These calculated values have been blurred a little, so none is exact.

The table lists the approximate HSE06 + SOC valence band offset Ev(GaAs0.625P0.375) − Ev(GaAs0.75P0.25) for the interface of GaAs1−xPx (x = 0.375) with GaAs1−xPx (x = 0.25) grown on GaAs(001) as about -0.08 eV.
Our approximate HSE06 + SOC estimate of the valence band offset Ev(In0.4375Al0.25Ga0.3125As0.4375Sb0.5625) − Ev(GaSb) for the interface of In0.4375Al0.25Ga0.3125As0.4375Sb0.5625 with GaSb grown on GaSb(001) is -0.33 eV.
The approximate HSE06 + SOC valence band offset Ev(Cd0.0625Mg0.9375Se0.9375Te0.0625) − Ev(InP) for Cd0.0625Mg0.9375Se0.9375Te0.0625/InP on InP(110) is -1.11 eV.
Within the approximate HSE06 + SOC approximation, the valence band offset Ev(In0.375Al0.625As) − Ev(GaAs0.3125Sb0.6875) for the interface of InxAl1−xAs (x = 0.375) with GaAs1−xSbx (x = 0.6875) grown on InP(001) takes the value -1.00 eV.
The approximate dielectric-dependent hybrid + SOC data give the valence band offset Ev(BaHf0.5Ge0.5O3) − Ev(LaSc0.5Lu0.5O3) for BaHf0.5Ge0.5O3/LaSc0.5Lu0.5O3 on LaSc0.5Lu0.5O3(001) as -0.44 eV.
Within approximate HSE06 + SOC, the valence band offset Ev(In0.6875Al0.3125As0.75P0.25) − Ev(InP) for the interface of In0.6875Al0.3125As0.75P0.25 with InP grown on InP(001) comes to about 0.31 eV.
Approximate HSE06 + SOC puts the valence band offset Ev(Al0.5Ga0.5N) − Ev(In0.125Al0.125Ga0.75N) for the interface of AlxGa1−xN (x = 0.5) with In0.125Al0.125Ga0.75N grown on GaN(0001) (remark: this method failed a lab check: barrier for holes) at about -0.4 eV.
Note on the interface of HgxCd1−xS (x = 0.3125) with Cd0.25Mg0.75S0.4375Se0.5625 grown on InP(001): valence band offset Ev(Hg0.3125Cd0.6875S) − Ev(Cd0.25Mg0.75S0.4375Se0.5625) with approximate HSE06 + SOC is 0.36 eV.
For the interface of GaAs with In0.3125Al0.5Ga0.1875P grown on GaAs(001), we find the approximate HSE06 + SOC valence band offset Ev(GaAs) − Ev(In0.3125Al0.5Ga0.1875P) to be about 0.56 eV.
Turning to the interface of Zn0.3125Cd0.6875S0.375Se0.625 with HgxCd1−xS (x = 0.375) grown on InP(001), the approximate HSE06 + SOC valence band offset Ev(Zn0.3125Cd0.6875S0.375Se0.625) − Ev(Hg0.375Cd0.625S) amounts to 0.04 eV.
For GaAs/Al0.1875Ga0.8125As on GaAs(001), we find the approximate HSE06 + SOC valence band offset Ev(GaAs) − Ev(Al0.1875Ga0.8125As) to be 0.0 eV.
For reference, the approximate HSE06 + SOC valence band offset Ev(GaAs0.1875Sb0.8125) − Ev(InAs) for GaAs0.1875Sb0.8125/InAs on Al0.8125Ga0.1875Sb(001) is about 0.53 eV.
Q: What is the approximate HSE06 + SOC valence band offset Ev(Al0.75Ga0.25As) − Ev(Al0.3125Ga0.6875As) for the interface of AlxGa1−xAs (x = 0.75) with AlxGa1−xAs (x = 0.3125) grown on GaAs(001)? A: about -0.3 eV.
The approximate HSE06 + SOC number for the valence band offset Ev(MgS0.3125Se0.25Te0.4375) − Ev(Cd0.3125Mg0.6875S0.5625Te0.4375) of the interface of MgS0.3125Se0.25Te0.4375 with Cd0.3125Mg0.6875S0.5625Te0.4375 grown on GaSb(110) is about -0.2 eV.
The table lists the approximate dielectric-dependent hybrid + SOC valence band offset Ev(BiInO3) − Ev(LaScO3) for the interface of BiInO3 with LaScO3 grown on BiInO3(001) as about 0.65 eV.
We report the approximate HSE06 + SOC valence band offset Ev(Si0.125Ge0.875) − Ev(Si0.875Ge0.125) for Si0.125Ge0.875/Si0.875Ge0.125 on Si(001) as about 0.76 eV.
